Approximate values from a learned model for real and hypothetical materials (not simulated directly):

- CoGe<sub>3</sub> [Im-3]: ML-r2SCAN G 58 GPa
- film of Ni<sub>3</sub>Si on GaN (0001): ML-r2SCAN interface energy 1.85 J/m2
- ScSnO [P4/nmm], (111) surface: ML-r2SCAN energy of hydrogen adsorption with the regularized-restored SCAN (r²SCAN) functional -0.15 eV
- ZnTl2B2O5 [C2/c]: ML-r2SCAN (remark: without LO-TO splitting) top zone-centre optical mode 1351 cm^-1
- In<sub>3</sub>FeF<sub>6</sub> [Fm-3m]: ML-r2SCAN electron effective mass 1.36 m0
- RbErZnSe3 [Cmcm], Al on Zn's site: an ML model of the study of a defect (r²SCAN+rVV10, against HSE06's band edges, with one trapped carrier's self-interaction removed) (remark: further charges may be stable) ΔH<sub>f</sub> of the defect at E<sub>F</sub> = E<sub>VBM</sub> + E<sub>g</sub>/2 in its most favorable growth limit 0.01 eV
- Ca2CuHfSe5 [P-6m2]: ML-r2SCAN estimated band gap 0.00 eV
- ordered Ba<sub>1.5</sub>Ca<sub>0.5</sub>Si [P2<sub>1</sub>/m]: ML-PBEsol K<sub>0</sub> 26.7 GPa
- a-ZnO–GeO<sub>2</sub>–ZrO<sub>2</sub>–Ga<sub>2</sub>O<sub>3</sub> (49.7 mol% ZnO, 23.8 mol% GeO<sub>2</sub>, 22.8 mol% ZrO<sub>2</sub>, 3.6 mol% Ga<sub>2</sub>O<sub>3</sub>): ML-r²SCAN with HSE06's shift (remark: a learned potential made the glass; this method failed a lab check) estimated E<sub>g</sub> (Tauc) 3.96 eV
- MgCl<sub>2</sub> (0001) (P-3m1) on a SrTiO<sub>3</sub> (110) (Pm-3m) substrate, fit 3: ML-r²SCAN+rVV10 (remark: this method failed a lab check) W<sub>sep</sub> 0.23 J/m2
- film of LaSn<sub>3</sub> on diamond (110): ML-r2SCAN interface energy 3.98 J/m2
- Ba2Co3O8 [Aem2], neutral O vacancy, O-rich: ML-r2SCAN energy of formation 1.19 eV
- LuDyO3 [P63cm]: ML-r2SCAN static k value 13.7
- GaNi<sub>4</sub>Cu<sub>11</sub> [I4/mmm], (111) surface: ML-RPBE H adsorption energy (RPBE) -0.39 eV
- interface of InAs with GaAsSb (81.25% Sb), strained to InP (001): ML-HSE06 + SOC (remark: this method failed a lab check) ΔE<sub>v</sub> (InAs relative to GaAs<sub>0.1875</sub>Sb<sub>0.8125</sub>) -0.54 eV
- GeSb<sub>2</sub>RuWO<sub>9</sub> [P-3m1], (0001) surface, from the bulk band edges: ML-HSE06 IP 5.43 eV